Surrogate-model predictions

- α-Ti₃SiC₂ (10-12) with a cubic Sc₃InN (110) overlayer: ML-predicted r2SCAN+rVV10 interfacial work of separation 2.36 J m-2
- trigonal GaAsO₄ (0001) with a L12 Ni₃Si (111) overlayer: ML-predicted r2SCAN+rVV10 (remark: this method failed a lab check: work of separation) interfacial work of separation 1.66 J m-2
- Cr (110) on a Cu₂O (111) substrate: ML-predicted r2SCAN+rVV10 (remark: this method failed a lab check: a work of adhesion's change between two substrates) interfacial work of separation 3.01 J m-2
- monoclinic GeS₂ (001) with a tetragonal SnO₂ (110) overlayer: ML-predicted r2SCAN+rVV10 interfacial work of separation 0.23 J m-2
- cubic BaS (100) with a hexagonal Tb (10-10) overlayer: ML-predicted r2SCAN+rVV10 (remark: this method failed a lab check: work of separation) interfacial work of separation 0.73 J m-2
- Cmcm HfGe2(010) on Cmcm BaZnOS(010): ML-predicted r2SCAN+rVV10 (remark: this method failed a lab check: work of separation) interfacial work of separation 0.96 J m-2
- CuZn (110) on a Sn-terminated CaSnO₃ (010) substrate: ML-predicted r2SCAN+rVV10 (remark: this method failed a lab check: a work of adhesion's change between two substrates) interfacial work of separation 1.52 J m-2
- cubic RbHgF₃ (110) with a SnSe (100) (Pnma) overlayer: ML-predicted r2SCAN+rVV10 interfacial work of separation 0.6 J m-2
- orthorhombic SrCaGe (100) with an orthorhombic WP₂ (010) overlayer: ML-predicted r2SCAN+rVV10 (remark: this method failed a lab check: work of separation) interfacial work of separation 1.58 J m-2
- P63/mmc V2GaC(0001) on I4/m Ba2CaWO6(110): ML-predicted r2SCAN+rVV10 (remark: this method failed a lab check: work of separation) interfacial work of separation 2.39 J m-2
- rhombohedral Ni₃C (10-14) with a cubic HfC (100) overlayer: ML-predicted r2SCAN+rVV10 interfacial work of separation 3.43 J m-2
- Fm-3m Al(100) on Pm-3m NdCd(110): ML-predicted r2SCAN+rVV10 interfacial work of separation 1.89 J m-2